About these data: all values are estimated by a machine-learned model of the named method and are neither calculated nor measured. Some random noise has been added.

The predicted interstitial trapping energy for interstitial Fe added to a vacant site bordered by four Ge in substitutional positions in Si (remark: all defects neutral), using ML-estimated HSE06, is 3.1 eV.
The table lists the ML-estimated r2SCAN dopant segregation energy (positive if the dopant prefers the semiconductor interior to every interface site) for the Zn_i defect where La meets SiGe(001) (remark: an idealized interface) as -2.5 eV.
Checked the ML-estimated r2SCAN minimum segregation energy (interface minus semiconductor interior, at the most favourable site) for a single Ni interstitial at the junction of Cd (hcp) and Si(110) (remark: an idealized interface) and got -0.46 eV.
The ML-estimated HSE06 value of the interstitial detachment energy (cost of moving the added interstitial far from the cluster, all species neutral) for Si containing one Ag atom in an interstitial position attached to a vacancy decorated with three C on adjacent substitutional sites is 4.5 eV.
With ML-estimated HSE06, the neutral-state binding energy for the La-on-Zn substitution and the V_Te defect in adjacent positions in the zinc-blende ZnTe lattice is 1.2 eV.
System: the Mn interstitial added to a complex of one vacancy and four Se on adjoining lattice sites in Ge (remark: all defects neutral); functional: ML-estimated HSE06; incremental interstitial binding energy: about 1.4 eV.
For reference, the ML-estimated r2SCAN segregation energy (best interface site versus semiconductor bulk, negative values favour pile-up) for a substitutional Bi atom at the interface of Si(001) with an overlayer of Sc2Pt (relaxed from COD 2106085) (remark: an idealized interface) is about -1.4 eV.
The ML-estimated HSE06 functional places the defect binding energy (pair and separate parts all uncharged, positive means bound) for a single Zr interstitial in the first coordination shell of interstitial Cu in SnO (P4/nmm) at 0.34 eV.
Our ML-estimated r2SCAN estimate of the energy of segregation (dopant at the optimal interface site minus dopant in the semiconductor) for Zr at an interstitial site at the interface between Co (hcp) and Ge(110) (remark: an idealized interface) is -3.41 eV.
System: Br substituting for Si as a nearest neighbour of a single Ag atom replacing Si in SiGe (F-43m) (remark: all defects neutral); functional: ML-estimated HSE06; defect-pair binding energy: 1.61 eV.
For the pair stabilization energy (energy saved by combining two neutral defects into a neutral complex) for the 1NN complex of Be substituting for In with Cr occupying one In site in zinc-blende InP, the ML-estimated HSE06 value is -0.17 eV.
System: the Na-on-W substitution as a nearest neighbour of an interstitial S atom in bulk 2H-WS2; functional: ML-estimated HSE06; neutral complex binding energy: 1.4 eV.
The best-site segregation energy (interface minus semiconductor interior) that ML-estimated r2SCAN assigns to In on a host lattice site at the buried interface of Er3Si5-covered Si(110) (remark: an idealized interface) is about -1.3 eV.
Turning to the nearest-neighbour pair of interstitial Ni and the O monovacancy in tetragonal SrTiO3, the ML-estimated HSE06 pair binding energy (neutral charge states, negative if unbound) amounts to about 1.1 eV.
What does ML-estimated HSE06 give for the incremental interstitial binding energy of interstitial Pd added to a complex of one vacancy and two P on adjoining lattice sites in germanium (remark: all defects neutral)? 3.3 eV.
With exchange and correlation described by ML-estimated r2SCAN, the interfacial work of separation (both surfaces relaxed, impurity retained by the one that binds it more strongly) for an interface holding S at an areal density of 6.8 nm^-2 between Cr(110) and Ni2Si(100) (Co2Si structure) (remark: not checked against measurements) is 0.6 J/m2.
